At the ML-DFT-r2SCAN level, ZrPt9In2(1 1 1) surface [P4/mmm] shows an E_vac − EF of 4.71 eV.
According to ML-DFT-r2SCAN, Cd3RhO6(11-23) surface [R-3] has an E_vac − EF of 5.89 eV.
At the ML-DFT-r2SCAN level, SrPd2Pt3(30-31) surface [P6/mmm] shows an E_vac − EF of 4.24 eV.
At the ML-DFT-r2SCAN level, the (2-1-12) surface of lutetium diboride (LuB2) [P312] shows an E_vac − EF of 3.33 eV.